Calculated results with some random noise added

| compound | case | functional | remark | result |
|---|---|---|---|---|
| m-HfO2 | Al-on-Hf substitution and the La-on-Hf substitution side by side | approximate HSE06 | the host may rearrange around Al_Hf–La_Hf(+1); a lower state of Al_Hf–La_Hf(+1) may be missing; the host may rearrange around Al_Hf(+1) | reaction energy gain for Al_Hf(+1) + La_Hf(0) → Al_Hf–La_Hf(+1) 2.09 eV |
| 3C-SiC | O-on-C substitution paired with the H_i defect at nearest-neighbour distance | approximate HSE06 | - | complex binding energy, O_C(+2) + H_i(-1) → O_C–H_i(+1) 1.96 eV |